Within ML-r2SCAN+rVV10, monolayer tin monosulfide supported on thallium(0001) is found to have an energy per unit area to separate the interface into unrelaxed slabs of 0.49 J/m^2.
Within ML-r²SCAN, Li2MoTe3 (space group Cm) is found to have a predicted energy band gap of 0.00 eV.
Within ML-r²SCAN, K6SbO5Br (space group Cmce) is found to have a static dielectric constant of 7.5.
the Sc2ZrC2(0001) surface (space group P-3m1) was studied in ML-r²SCAN, where its workfunction equals 4.09 eV.
the Zr3TiN5(10-12) surface (space group P63/mmc) was studied in ML-r²SCAN, where its workfunction equals 3.49 eV.
Within ML-r2SCAN with HSE06 band edges, N vacancy in Mg2TaN3 (space group P21/c) (remark: further charges may be stable) is found to have a (+1/0) charge transition level above the VBM of 2.20 eV.
Within ML-r2SCAN+rVV10, amorphous Si52Ge34Zr11Al3 oxynitride with 17% N (remark: a learned potential made the glass) is found to have a formation energy relative to the pure elements of -2.28 eV per atom.
Within ML-r2SCAN with HSE06's shift, Se-P-As glass (32 at.% P and 3 at.% As, balance Se) (remark: a learned potential made the glass; this method failed a lab check) is found to have a predicted Tauc gap energy ET of 1.72 eV.